Calculated results with some random noise added

- wurtzite gallium nitride, substitutional Mg on the Ga site paired with substitutional Zn on the Ga site (Mg(Ga)–Zn(Ga)): approximate hybrid DFT (HSE06) binding energy (positive if they attract) (Fermi level at the valence band's top) 0.31 eV
- alpha-quartz silica, substitutional Mg on the Si site paired with substitutional N on the O site (Mg(Si)–N(O)): approximate hybrid DFT (HSE06) (remark: Mg_Si–N_O can rearrange into a lower defect; the host may rearrange around Mg_Si(+1); a lower state of Mg_Si(+1) may be missing) binding energy (positive if they attract) (Mg_Si(+1) + N_O(+1) → Mg_Si–N_O(+2)) 4.61 eV
- wurtzite aluminum nitride (space group P63mc, no. 186), substitutional Ge on the Al site paired with substitutional Ti on the Al site (Ge(Al)–Ti(Al)): approximate hybrid DFT (HSE06) binding energy (positive if they attract) (between neutral defects) 0.84 eV
- monoclinic hafnium oxide (space group P21/c, no. 14), hafnium–oxygen divacancy (V(Hf)–V(O)): approximate hybrid DFT (HSE06) (remark: the host may rearrange around v_Hf–v_O(+2); a lower state of v_Hf–v_O(+2) may be missing; the host may rearrange around v_Hf(0)) binding energy (positive if they attract) (v_Hf(0) + v_O(+2) → v_Hf–v_O(+2)) 0.76 eV
- diamond cubic silicon (space group Fd-3m, no. 227), substitutional Ge paired with interstitial Co (Ge(Si)–Co(i)): approximate hybrid DFT (HSE06) binding energy (positive if they attract) (Ge_Si(0) + Co_i(+1) → Ge_Si–Co_i(+1)) -0.18 eV
- θ-alumina (space group C2/m, no. 12), vacancy-assisted diffusion of substitutional N on O sites, q=-1: approximate DFT (r2SCAN) (remark: At the highest saddle the closed shell isn't the lowest electronic state) migration barrier (along [0 1 0]) 5.11 eV
- wurtzite zinc oxide (space group P63mc, no. 186), substitutional Al on the Zn site paired with substitutional Cu on the Zn site (Al(Zn)–Cu(Zn)): approximate hybrid DFT (HSE06) transition level above valence band (+1/0) 2.34 eV
- rutile titanium dioxide (space group P42/mnm, no. 136), F hopping between interstitial positions, q=-1: approximate DFT (r2SCAN) (remark: In r2SCAN a form with the displaced host atom further from the guest, or the host further rearranged, lies up to 0.2 eV below the lowest compact form) migration barrier (along [0 0 1]) 0.31 eV
- 4H-SiC (space group P63mc), N on C's site next to N on C's site: approximate hybrid DFT (HSE06) (remark: N_C–N_C(+1) may not be converged) transition level above valence band (+1/0) 3.21 eV
- monoclinic zirconia, substitutional Ca on the Zr site paired with substitutional F on the O site (Ca(Zr)–F(O)): approximate hybrid DFT (HSE06) (remark: the host may rearrange around Ca_Zr–F_O(+1)) transition level above valence band (+1/-1) 1.11 eV
- 2H-molybdenum disulfide, substitutional Cl on the S site paired with interstitial H (Cl(S)–H(i)): approximate hybrid DFT (HSE06) binding energy (positive if they attract) (Cl_S(0) + H_i(-1) → Cl_S–H_i(-1)) 0.74 eV
- bixbyite indium oxide, substitutional Ti on the In site paired with the In vacancy (Ti(In)–V(In)): approximate hybrid DFT (HSE06) binding energy (positive if they attract) (between neutral defects) 1.6 eV
- HfZrO4 (space group Pc), Sc on Hf's site next to a vacancy of O, an ordered alloy: approximate hybrid DFT (HSE06) binding energy (positive if they attract) (Sc_Hf(-1) + v_O(-1) → Sc_Hf–v_O(-2)) -0.43 eV
- carbon (space group Fd-3m, no. 227), substitutional P paired with substitutional P (P(C)–P(C)): approximate hybrid DFT (HSE06) binding energy (positive if they attract) (P_C(+1) + P_C(+1) → P_C–P_C(+2)) -2.58 eV
- cubic yttrium oxide (space group Ia-3, no. 206), substitutional F on the O site paired with the O vacancy (F(O)–V(O)): approximate hybrid DFT (HSE06) (remark: F_O–v_O(-1) has rearranged away from the named sites) binding energy (positive if they attract) (F_O(-1) + v_O(0) → F_O–v_O(-1)) -0.05 eV
- α-germanium, substitutional N paired with interstitial H (N(Ge)–H(i)): approximate hybrid DFT (HSE06) (remark: N_Ge–H_i(-1) may not be converged) transition level below conduction band (0/-1) -0.11 eV
- bixbyite scandium oxide, substitutional F on the O site paired with the O vacancy (F(O)–V(O)): approximate hybrid DFT (HSE06) transition level above valence band (+3/+2) 3.58 eV
- α-quartz germanium dioxide, O vacancy paired with interstitial H (V(O)–H(i)): approximate hybrid DFT (HSE06) (remark: the host may rearrange around H_i(-1)) binding energy (positive if they attract) (v_O(0) + H_i(-1) → v_O–H_i(-1)) 0.34 eV
- ordered zinc-blende SiGe (space group F-43m, no. 216), Au hopping between interstitial positions, q=-1: approximate hybrid DFT (HSE06) migration barrier (in all three dimensions) 0.71 eV
- IGZO (space group P2/m, no. 10), substitutional Mg on the Zn site paired with the Zn vacancy (Mg(Zn)–V(Zn)), compositionally ordered alloy: approximate hybrid DFT (HSE06) binding energy (positive if they attract) (Mg_Zn(0) + v_Zn(-2) → Mg_Zn–v_Zn(-2)) -0.33 eV
- rutile tin dioxide (space group P42/mnm, no. 136), H hopping between interstitial positions, q=+1: approximate hybrid DFT (HSE06) migration barrier (along [0 0 1]) 0.9 eV
- Ga2O3 (space group C2/m), Na migration by the interstitial mechanism, β-phase, charge +1: approximate hybrid DFT (HSE06) migration barrier (along [0 1 0]) 0.03 eV
- hexagonal lanthanum oxide, substitutional Sr on the La site paired with interstitial H (Sr(La)–H(i)): approximate hybrid DFT (HSE06) binding energy (positive if they attract) (Sr_La(-1) + H_i(+1) → Sr_La–H_i(0)) 0.19 eV